Estimates, from a fitted model

For each compound: ML-estimated work function [eV]; ML-estimated formation enthalpy [eV atom⁻¹]; ML-estimated volume per atom [Å³]; ML-estimated thermal conductivity [W m⁻¹ K⁻¹]
Si0.85Ge0.15C: 5.20 -0.31 10.56 123
As1.5P0.5O3: 5.30 -1.63 15.18 2.35
Bi12Nb: 4.22 0.01 31.8 4.99
Fe0.7Os0.3: 4.70 0.07 12.35 36.6
Pr8Te22V7: 4.58 -1.11 27.4 0.87
Ti4.7902Mn0.3058Si2.712Rh0.192: 3.87 -0.73 15.35 7.0
Tl8GaPd3: 3.78 -0.18 23.2 18.7
F0.08V0.92: 4.52 -0.29 13.42 19.2
Dy2Mn3Co2O11: 5.41 -2.38 10.61 2.91
CH5N2SnCl3: 5.00 -0.49 15.35 1.09
Be0.95Al0.05: 4.78 -0.03 8.58 99
B18Eu2Nb5: 3.61 -0.66 10.04 20.2
Ba3Y3NbRh6O19: 4.43 -2.33 12.53 2.26
Ga4S3: 4.66 -0.71 20.9 1.97
AgCuFSe: 5.27 -0.73 16.90 3.76
BS3Y: 4.91 -1.46 19.41 2.37
As2CsOs2: 1.42 -0.23 23.6 6.9
Ba3Mn3Nb2O14: 4.78 -2.73 13.23 1.70
GaNa: 2.61 -0.17 21.8 6.8
BaP6: 4.04 -0.48 23.8 2.32
O5Rb2 (space group P2_12_12_1, No. 19): 4.26 -0.82 19.57 0.94
CaP6: 4.39 -0.40 20.8 4.47
Tb0.96Pr0.04: 2.96 -0.06 32.0 7.0
CeTe1.755Se0.195: 4.33 -1.53 30.3 2.60